A fitted model's guesses for real and hypothetical materials (not simulated directly)

ML-r2SCAN+rVV10 shifted to the HSE06 gap run on monoclinic C9H19O4PSi (P21) finished: predicted absorption onset relative to the band gap = 0.115 eV